Approximate values from a learned model for possibly hypothetical materials (not simulated directly).

Task: estimate the ML-r2SCAN meta-GGA result for Sc18CrGe3S17 (Pmmm, no. 47).
Answer: modulus of rigidity (G) 62 GPa

Q: What does ML-r2SCAN meta-GGA give for Ce4Fe3Si10Ni3 (Ibam, no. 72)?
A: The modulus of rigidity (G) is 85 GPa.